Learned estimates of DFT results for possibly hypothetical materials (not first-principles results)

We ran ML-DFT-r2SCAN on Ga₃ZnY₄ (P4/mmm, no. 123) and found that its predicted band gap is 0.0 eV.

When ferroelectric orthorhombic HfO₂ (110) with a Co₂B (101) overlayer, coincidence cell 3 is calculated with ML-r²SCAN+rVV10 with HSE06 band edges (remark: this method failed a lab check), the Schottky barrier Φn is 2.4 eV.

When GaCo₂Pr (P2/m, no. 10) is calculated with ML-DFT-r2SCAN, the G is 41 GPa.

We ran ML-r²SCAN with HSE06 band edges on an AuGa contact on H-terminated diamond (110) (remark: this method failed a lab check) and found that its Schottky barrier Φn is 4.9 eV.

We ran ML-r²SCAN+rVV10 on MgSe4 (P42/nmc) (temperature: 300) and found that its mean κ_lat at room temperature with no phonon–isotope scattering (r2SCAN phonon BTE) is 2.2 W m-1 K-1.

When CdCuKS₂ (P2/c, no. 13) is calculated with ML-r²SCAN+rVV10, the average electron effective mass is 0.4 m_0.

When a VNi₂Ga contact on GaSb (100) is calculated with ML-DFT-r2SCAN, the interface energy is 0.8 J/m².

We ran ML-DFT-r2SCAN on TiScCuBSe₂ (P3m1, no. 156) and found that its G is 55 GPa.

We ran ML-r²SCAN+U on Ti₆Hf₂CuNa₆O₂₀ (R3̄, no. 148) and found that its formation enthalpy is -3.0 eV atom⁻¹.

We ran ML-HSE06+SOC on the In₀.₃₁₂₅Ga₀.₆₈₇₅As₀.₂₅Sb₀.₇₅/Al₀.₁₈₇₅Ga₀.₈₁₂₅Sb interface, pseudomorphic on InP(001) (remark: this method failed a lab check) and found that its VBO (In₀.₃₁₂₅Ga₀.₆₈₇₅As₀.₂₅Sb₀.₇₅ − Al₀.₁₈₇₅Ga₀.₈₁₂₅Sb) is 0.0 eV.

When the a-Al₂O₃/Al₃Y interface, with 7 O/nm² at the interface is calculated with ML-DFT-r2SCAN (remark: a learned potential made the glass; this method failed a lab check), the Φm,eff is 3.4 eV.

We ran ML-DFT-r2SCAN on Ga₆Ir₅Rh (Cmmm, no. 65) and found that its formation enthalpy is -0.5 eV atom⁻¹.